Estimated by a model fitted to DFT

We ran ML-predicted r2SCAN+rVV10 on cubic zinc selenide (110) deposited on monoclinic lanthanum tantalate (001) and found that its work of interfacial separation is 0.74 J/m2.
We ran ML-predicted r2SCAN+rVV10 on cubic iron (100) deposited on cubic thorium (110) and found that its work of interfacial separation is 3.54 J/m2.
When orthorhombic nickel monosilicide (011) deposited on tetragonal protactinium (101) is calculated with ML-predicted r2SCAN+rVV10, the work of interfacial separation is 3.96 J/m2.
When tetragonal CoGa3 (001) deposited on tantalum nitride (11-20) [P-62m] is calculated with ML-predicted r2SCAN+rVV10, the work of interfacial separation is 2.4 J/m2.
We ran ML-predicted r2SCAN+rVV10 on hexagonal magnesium (10-10) deposited on orthorhombic copper selenophosphate (110) (remark: this method failed a lab check: work of separation) and found that its work of interfacial separation is 1.15 J/m2.
When Fm-3m CaTe(100) on Fm-3m KCl(100) is calculated with ML-predicted r2SCAN+rVV10, the work of interfacial separation is 0.53 J/m2.
When cubic trinickel silicide (100) deposited on cubic scandium monoselenide (100) is calculated with ML-predicted r2SCAN+rVV10, the work of interfacial separation is 2.69 J/m2.
When hexagonal lithium niobite (0001) deposited on cubic rubidium selenide (111) is calculated with ML-predicted r2SCAN+rVV10, the work of interfacial separation is 0.88 J/m2.
We ran ML-predicted r2SCAN+rVV10 on tetragonal diplatinum silicide (100) deposited on rhombohedral bismuth (0001) and found that its work of interfacial separation is 1.2 J/m2.
When monoclinic niobium diantimonide (20-1) deposited on cubic Nb3Au (100) is calculated with ML-predicted r2SCAN+rVV10, the work of interfacial separation is 2.78 J/m2.
When hexagonal AuSn (10-10) deposited on tetragonal silver aluminum selenide (110) is calculated with ML-predicted r2SCAN+rVV10 (remark: this method failed a lab check: work of separation), the work of interfacial separation is 0.88 J/m2.
When I4/mmm WSi2(001) on P-6m2 NbN(10-12) is calculated with ML-predicted r2SCAN+rVV10, the work of interfacial separation is 4.01 J/m2.